# Values estimated by a neural network for known or invented materials (not calculations)

[ML-r2SCAN] Ra3WO6 (R-3): ε_s = 20.2